Task: estimate the ML-DFT (r2SCAN) result for a neutral vacancy on the O sublattice in VNaTeO6 (space group P4122) (O-rich conditions).
Answer: formation energy E_f 1.63 eV

Q: What does ML-DFT (r2SCAN) give for a neutral vacancy on the O sublattice in potassium niobium oxide (space group R3m) (O-rich conditions)?
A: The formation energy E_f is 5.45 eV.

Q: What does ML-DFT (r2SCAN) give for a neutral vacancy on the Si sublattice in RuSi2 (space group P63/mmc) (Si-rich conditions)?
A: The formation energy E_f is 1.06 eV.

Q: What does ML-DFT (r2SCAN) give for a neutral vacancy on the O sublattice in SrBa3Sb2O9 (space group P4/m) (O-rich conditions)?
A: The formation energy E_f is 3.58 eV.

Task: estimate the ML-r2SCAN+rVV10 result for a neutral vacancy on the Se sublattice in YCaSrKSe4 (space group P2/m) (Se-rich conditions).
Answer: formation energy E_f 5.09 eV

Q: What does ML-DFT (r2SCAN) give for a neutral Al vacancy in W2AlB2 (space group Cmmm) (Al-rich)?
A: The formation energy E_f is 1.14 eV.

Task: estimate the ML-r2SCAN+U result for a neutral vacancy on the O sublattice in MgV2O10P2 (space group P1) (O-rich conditions).
Answer: formation energy E_f 3.32 eV

Task: estimate the ML-DFT (r2SCAN) result for a neutral vacancy on the Ca sublattice in Pd3Ca (space group Pm-3m) (Ca-rich conditions).
Answer: formation energy E_f 3.63 eV

Task: estimate the ML-DFT (r2SCAN) result for a neutral vacancy on the O sublattice in Cu11As4O16 (space group P-1) (O-rich conditions).
Answer: formation energy E_f 2.05 eV

Task: estimate the ML-r2SCAN+rVV10 result for a neutral vacancy on the In sublattice in InRbBr4 (space group I4mm) (In-rich conditions).
Answer: formation energy E_f 4.86 eV

Task: estimate the ML-DFT (r2SCAN) result for a neutral vacancy on the B sublattice in CuHf3B (space group Cmcm) (B-rich conditions).
Answer: formation energy E_f 2.35 eV

Q: What does ML-r2SCAN+rVV10 give for a neutral vacancy on the Te sublattice in FeGeTe2 (space group P-1) (Te-rich conditions)?
A: The formation energy E_f is 1.71 eV.

Q: What does ML-r2SCAN+U give for a neutral vacancy on the Fe sublattice in Fe4Rb2O7 (space group P-31m) (Fe-rich conditions)?
A: The formation energy E_f is 6.23 eV.

Q: What does ML-DFT (r2SCAN) give for a neutral vacancy on the Ag sublattice in AgPS (space group Pnma) (Ag-rich conditions)?
A: The formation energy E_f is 0.26 eV.

Q: What does ML-DFT (r2SCAN) give for a neutral vacancy on the Er sublattice in perovskite-type Rh3ErC (Er-rich conditions)?
A: The formation energy E_f is 4.63 eV.

Task: estimate the ML-DFT (r2SCAN) result for a neutral vacancy on the Nb sublattice in Mo8Cr3V3Nb2 (space group P4/nmm) (Nb-rich conditions).
Answer: formation energy E_f 3.50 eV